Neural-network predictions (not simulated directly).

crystal  space group  case  theory  remark  result
Sr2CrN3  P-1  Nb on N's site, in the growth that favours it most  ML-r2SCAN with HSE06 band edges  further charges may be stable  formation energy for EF in the middle of the band gap 4.9 eV
Cmcm ScSi(111)/I4₁/amd YPO₄(110)  -  -  ML-r2SCAN+rVV10  this method failed a lab check  separation work 0.9 J m⁻²
scandia  Pnma, #62  neutral O vacancy, in the oxygen-rich limit  ML-r²SCAN  -  defect formation enthalpy ΔHf 5.7 eV
single-layer Bi₂Te₃ in contact with RuAl(110)  -  -  ML-r2SCAN+rVV10 with HSE06 band edges  this method failed a lab check  φBn -0.5 eV
Ba₄SrCa intermetallic  P31m, #157  -  ML-r²SCAN  -  predicted energy band gap 0.0 eV
BiCuMnGeO6  C2/c  neutral O vacancy, O-rich  ML-r2SCAN+U  -  defect formation enthalpy ΔHf 2.8 eV
KAgTiS3  P21/m  -  ML-HSE06  -  predicted energy band gap 1.2 eV
a-ZrO₂ covered by crystalline Ti₃Ta  -  -  ML-r²SCAN  a learned potential made the glass  work per unit area to separate the interface without relaxation 4.7 J m⁻²
MoAg₄Mg₂Hf₅Sr₂  R-3m, #166  -  ML-r²SCAN  -  compression modulus 66 GPa
non-crystalline 33.1Ta₂O₅–46.9GeO₂–15.2TiO₂–4.8Nb₂O₅ (mol%)  -  -  ML-r2SCAN with HSE06's shift  a learned potential made the glass; this method failed a lab check  predicted Tauc band gap 4.6 eV
Hf4CuC3  R-3m  -  ML-HSE06  -  predicted energy band gap 0.0 eV
ZnPaSr₄As₂P₃  Cm, #8  -  ML-r2SCAN+rVV10  -  effective mass of a hole (m*h) 0.8 m_0
chalcopyrite MgSiSb₂  -  antisite Si on the Sb sublattice, in the growth limit that most favours this defect  ML-r2SCAN+rVV10 with HSE06 band edges  further charges may be stable  formation energy for EF in the middle of the band gap 1.0 eV
a-Al₂O₃ covered by largely disordered Ti₃Be  -  -  ML-r²SCAN  a learned potential made the glass; this method failed a lab check  WF_eff 3.6 eV
non-crystalline 60.9SrO–37.6SiO₂–1.5Al₂O₃ (mol%)  -  -  ML-r²SCAN  a learned potential made the glass  predicted band gap (tail states included) 4.0 eV
VZrAmEuO₆  Cm, #8  neutral O vacancy, in the oxygen-rich limit  ML-r²SCAN  -  defect formation enthalpy ΔHf 5.7 eV
copper ruthenium vanadium oxide (Cu₇RuV₈O₃₂)  P1, #1  -  ML-r2SCAN+U  -  modulus of rigidity 47 GPa
TaW3  Fm-3m  -  ML-revTPSS  -  formation energy from the elements -0.1 eV atom⁻¹
a-Y₀.₈B₀.₂O₁.₅/GaN heterojunction  -  -  ML-r2SCAN with hybrid band edges  a learned potential made the glass; this method failed a lab check  conduction-band offset (Y₀.₈B₀.₂O₁.₅ minus GaN) 1.9 eV
single-layer MoS₂ in contact with ZrTe₂  -  -  ML-r2SCAN+rVV10  -  energy per unit area to separate the interface into unrelaxed slabs 0.3 J m⁻²
Ga₄Al₄Si₁₅As₉  Cm, #8  -  ML-r²SCAN  -  modulus of rigidity 47 GPa
non-crystalline B₃₉P₄₄Si₁₇ (2.821 g/cm3)  -  -  ML-r2SCAN+rVV10  a learned potential made the glass  Young's modulus of elasticity 188 GPa
non-crystalline Ge₂₀Sb₁₅Te₆₅  -  -  ML-r²SCAN  a learned potential made the glass  static dielectric constant ε0 36
potassium protactinium sulfide (K₅PaS₅)  C2/m, #12  -  ML-r²SCAN  without LO-TO splitting  ω_max(Γ) 307 cm⁻¹